These calculated values have been blurred a little, so none is exact

The Ga_Si–Ga_Si center in α-quartz SiO₂ [P3₂21, no. 154] was studied in approximate hybrid DFT (HSE06), where its association energy (Ga_Si⁻ + Ga_Si⁻ → (Ga_Si-Ga_Si)²⁻, > 0 is attractive) equals -1.11 eV.
The In_Hf–Zr_Hf center in monoclinic HfO₂ [P2₁/c, no. 14] was studied in approximate hybrid DFT (HSE06), where its association energy (Fermi level in the middle of the gap, > 0 is attractive) equals -0.19 eV.
Within approximate hybrid DFT (HSE06), the C_O–Zn_Al center in corundum (Al₂O₃) (remark: C_O–Zn_Al(-2) is lower with its parts further apart) is found to have an association energy (C_O⁻ + Zn_Al⁻ → (C_O-Zn_Al)²⁻, > 0 is attractive) of -0.39 eV.
Ge on Al's site next to Y on Al's site in wurtzite AlN [P63mc] was studied in approximate hybrid DFT (HSE06), where its association energy (Ge_Al⁺ + Y_Al⁰ → (Ge_Al-Y_Al)⁺, > 0 is attractive) equals -0.17 eV.